Read every value below as a machine-learned estimate of what the stated method would give, not as a calculation or measurement. Some random noise has been added.

For the work of separation (relaxed, with the impurity staying on whichever surface gives the lower energy) of an interface holding C at a coverage of 1/3 ML between Nb(110) and Ti-ended Ti$_{2}$AlN(0001) (211 MAX type) (remark: not checked against measurements), ML-predicted r2SCAN meta-GGA yields 5.3 J/m2.
In this work, the minimum segregation energy (interface minus semiconductor interior, at the most favourable site) for substitutional Sb on the Ge site at the Rh/Ge(100) interface (remark: an idealized interface) at the ML-predicted r2SCAN meta-GGA level is -1.1 eV.
The ML-predicted HSE06 hybrid DFT data give the pair binding energy (isolated defects minus complex) for neutral defects for the La_N-Au_Si complex in Si2N2O (Cmc2_1, No. 36) as about 4.04 eV.
Estimated association energy for neutral pair from neutral constituents (positive means attraction) for the complex formed by C incorporated on the Ga sublattice and Sc incorporated on the In sublattice in CuAu-I ordered In0.5Ga0.5As (P-4m2, chemically ordered alloy) (ML-predicted HSE06 hybrid DFT): 0.7 eV.
If ML-predicted HSE06 hybrid DFT is used for an extra C atom between lattice sites trapped by a vacancy decorated with four Be on adjacent substitutional sites in α-germanium (remark: all defects neutral), the resulting binding energy of the added interstitial is 3.5 eV.
Result for the ZrGe/Ge(111) heterointerface hosting the H_i defect (remark: an idealized interface), ML-predicted r2SCAN meta-GGA level, bulk-to-interface segregation energy: -0.7 eV.
We consider a calcium atom occupying a silicon lattice site adjacent to a magnesium atom occupying a silicon lattice site (Ca_Si–Mg_Si) in zincblende Si0.5Ge0.5 (ordered alloy), for which the ML-predicted HSE06 hybrid DFT E_bind (> 0 is attractive) for neutral pair from neutral constituents is about 0.6 eV.
With the ML-predicted r²SCAN+rVV10 functional, the work of separation (relaxed, with the impurity staying on whichever surface gives the lower energy) for the interface between CuAu(101) and YOF(0001) (rhombohedral oxyfluoride type) containing Mn at a coverage of 0.56 ML (remark: this method failed a lab check: a work of adhesion's change between two substrates) works out to 0.78 J/m2.
